Properties predicted by machine learning

[ML-r2SCAN meta-GGA] amorphous SiMgON (25.4 at.% Si, 16.9 at.% Mg, 37.5 at.% O and 20.2 at.% N) (remark: a learned potential made the glass): estimated gap with tail states = 3.3 eV
[ML-HSE06 + spin-orbit coupling] In₀.₄₃₇₅Ga₀.₅₆₂₅As₀.₇₅P₀.₂₅/In₀.₅₆₂₅Al₀.₃₁₂₅Ga₀.₁₂₅As heterojunction, (001) orientation, at the in-plane lattice constant of In₀.₃₁₂₅Ga₀.₆₈₇₅As (remark: this method failed a lab check): electron barrier from the first layer into the second = 0.1 eV
[ML-r2SCAN meta-GGA] (110)-oriented GaNa₂KN₂ surface in I4/mmm: surface energy = 0.5 J/m2
[ML-r2SCAN meta-GGA] (0001)-oriented LiPtBa surface in P6₃/mmc: work function = 2.0 eV
[ML-r²SCAN with HSE06 band edges] LaRu₂/H-terminated diamond (100) (remark: this method failed a lab check): electron barrier = 3.1 eV
[ML-r2SCAN meta-GGA] (001)-oriented Al₄Ga₅Ge₁₀Ir₆ surface in Pmmm: work function = 4.6 eV
[ML-r²SCAN+rVV10 with HSE06 band edges] P6/mmm TaB2(10-12) on P-3m1 MgBr2(0001) (remark: this method failed a lab check): electron barrier = 0.7 eV
[ML-HSE06 hybrid DFT] Sc₂S₃O₁₂ in Pbcn, Sc_S (remark: further charges may be stable): transition level above valence band (0/-1) = 2.2 eV
[ML-r²SCAN+rVV10 with HSE06 band edges] TiN (001)/YPO₄ (100): electron barrier = 2.5 eV
[ML-r2SCAN meta-GGA] (111)-oriented CaLa₂O₄ surface in Fd3̄m: ionization energy = 3.2 eV
[ML-r²SCAN+rVV10 with HSE06 band edges] cubic Lu₂Ti₂O₇ (110) with a WC-type MoP (101̄0) overlayer (remark: this method failed a lab check): electron barrier = 0.8 eV
[ML-r²SCANh] Ga₂SeS₂ in I4₁md: static dielectric constant = 7
[ML-r²SCAN+rVV10] Bi₂PaNpSe₈ in C2/m: mean electron effective mass = 9 m_e
[ML-r²SCAN+rVV10 with HSE06 band edges] R-3c NdAlO3(11-20) on Immm CsO(011) (remark: 4f levels left out): valence offset (film less substrate) = -4.2 eV
[ML-r²SCAN+rVV10, quasi-harmonic to first order] Cd3BeO4 in R3m: mean linear thermal expansion at 300 K by r2SCAN = 4 10⁻⁶/K
[ML-r2SCAN meta-GGA] Pt₂MgSi in R3̄m: bulk modulus = 157 GPa